Properties predicted by machine learning (not calculations):

| Formula | Space group | Case | Functional | Remark | Result |
|---|---|---|---|---|---|
| Cs2Rb4MnSe4 | I4122, no. 98 | at a temperature of 300 K | ML-r²SCAN+rVV10 | - | median lifetime (heat carriers) 8 ps |
| ThGa4C4 | I4/m | - | ML-r²SCAN with spin–orbit coupling | - | valence spin splitting 0.0 meV |
| Cs2U3SnO12 | R-3m | - | ML-r²SCAN | - | distance to the next valence band 0.09 eV |
| Zr5Ru6Cu | Immm | - | ML-r²SCAN | - | width of hyperbolic range 0.00 eV |
| KBaSnTaO6 | P63mc, no. 186 | - | ML-DD-r²SCANH with spin-orbit coupling | - | excess of the least direct gap over the band gap by DD-r2SCANH 0.00 eV |
| AlGa2Fe6Pd8W2 | Pmmm, no. 47 | - | ML-r²SCAN | - | spin polarisation at Fermi level -24 % |
| HfAlSi | Cmcm, no. 63 | - | ML-r²SCAN | - | interband ε2 (2 eV) 21 |
| orthorhombic titanium digermanide (010)/cubic lead selenide (111), fit 4 | - | - | ML-r²SCAN+rVV10 with HSE06 band edges | this method failed a lab check | hole barrier 0.2 eV |